Estimated by a model fitted to DFT

When Cd on C's site next to Sc on Si's site in 4H-SiC (space group P63mc) is calculated with ML-hybrid DFT (HSE06), the pair binding energy (energy cost of separating the pair) for (Cd(C)–Sc(Si))′ formed from Cd(C)^{×} + Sc(Si)′ is 0.8 eV.
When a vanadium interstitial defect paired with a vanadium interstitial defect in Si is calculated with ML-estimated hybrid DFT (HSE06) (remark: shallow levels aren't counted), the (0/+1) thermodynamic transition level above the valence band edge is 0.73 eV.
We ran ML-hybrid DFT (HSE06) on a sodium interstitial defect paired with a vanadium interstitial defect in GaN (remark: shallow levels aren't counted) and found that its (+2/+3) thermodynamic transition level above the valence band edge is 1.62 eV.
We ran ML-hybrid DFT (HSE06) on the Na(Zr)–C(i) complex in zircon (ZrSiO4) (remark: shallow levels aren't counted) and found that its (-3/-2) thermodynamic transition level above the valence band edge is 4.84 eV.
When Cu on Hf's site next to Ta on Hf's site in monoclinic HfO2 (space group P21/c) is calculated with surrogate hybrid DFT (HSE06), the pair binding energy (energy cost of separating the pair) for neutral pair from neutral constituents is 4.06 eV.
When C on Si's site next to Fe on Si's site in α-quartz SiO2 (space group P3221) is calculated with surrogate hybrid DFT (HSE06) (remark: shallow levels aren't counted), the (+1/+2) thermodynamic transition level above the valence band edge is 0.07 eV.
We ran ML-hybrid DFT (HSE06) on the C(N)–Mn(Al) complex in AlN and found that its pair binding energy (energy cost of separating the pair) for (C(N)–Mn(Al))^{•} formed from C(N)^{×} + Mn(Al)^{•} is 1.68 eV.
When the Se(O)–Sr(Hf) complex in ordered Hf0.5Zr0.5O2 (space group Pc, monoclinic) (ordered mixed crystal) is calculated with ML-estimated hybrid DFT (HSE06), the pair binding energy (energy cost of separating the pair) for (Se(O)–Sr(Hf))^{×} formed from Se(O)^{••} + Sr(Hf)′′ is 1.27 eV.
When Sc on Al's site next to Si on Al's site in zinc-blende AlAs (space group F-43m) is calculated with surrogate hybrid DFT (HSE06), the pair binding energy (energy cost of separating the pair) for (Sc(Al)–Si(Al))^{•} formed from Sc(Al)^{×} + Si(Al)^{•} is 0.05 eV.
We ran estimated hybrid DFT (HSE06) on Sb on Al's site next to interstitial Cr in α-Al2O3 (space group R-3c) and found that its pair binding energy (energy cost of separating the pair) for (Sb(Al)–Cr(i))^{••} formed from Sb(Al)^{•} + Cr(i)^{•} is 0.36 eV.
When the Hf(Si)–Ta(Si) complex in β-Si3N4 (space group P63/m, hexagonal) is calculated with estimated hybrid DFT (HSE06) (remark: shallow levels aren't counted), the (-2/-1) thermodynamic transition level above the valence band edge is 4.9 eV.
When the Te(O)–Li(i) complex in ZnO is calculated with estimated hybrid DFT (HSE06), the pair binding energy (energy cost of separating the pair) for neutral pair from neutral constituents is 0.27 eV.